1. Li2CaNbF8 [I-4]: ML-r2SCAN elastic constant C66 29 GPa
2. Sc3InS6 [P21/m, monoclinic]: ML-r2SCAN+rVV10 elastic constant C66 32 GPa
3. MgYBO4 [C222]: ML-r2SCAN+U elastic constant C66 67 GPa
4. Lu2MgCuTi2O2 [P-4m2, tetragonal]: ML-r2SCAN elastic constant C66 66 GPa
5. Y2AuFe3 [Cm, monoclinic]: ML-r2SCAN elastic constant C66 37 GPa
6. SnV3O10 [P-4m2, tetragonal]: ML-r2SCAN+U+rVV10 elastic constant C66 66 GPa
7. Sb2OSe2 [Imm2, orthorhombic]: ML-r2SCAN+rVV10 elastic constant C66 29 GPa
8. SrBi2O4 [Cmcm, orthorhombic]: ML-r2SCAN+rVV10 elastic constant C66 37 GPa